Machine-learning estimates, not calculations

Formula	Method	Work of separation (WoS) [J/m^2]
zinc phosphide (100) on a strontium pyrotantalate (010) substrate	ML-r²SCAN+rVV10	0.9